At the ML-r2SCAN+rVV10 with HSE06 band edges level, the Nb_Sn defect in tetragonal MgSnAs2 (No. 122) (at the defect's most favorable μ limit) (remark: further charges may be stable) shows an E_form at the VBM (q = +1) of 1.79 eV.
At the ML-DFT (r2SCAN) level, monoclinic BaFe2Ga2O7 (No. 5) shows a longitudinal d_max of 14.2 pC/N.
At the ML-r2SCAN shifted to the HSE06 gap level, orthorhombic BaY2SnSe6 (No. 46) shows an ideal solar conversion efficiency of a 0.5 micron thick PV cell without phonon-assisted absorption of 14.2 %.
At the ML-DFT (r2SCAN) level, Zr3RuCu2 (Cmmm) shows a bare Drude plasma energy of 3.83 eV.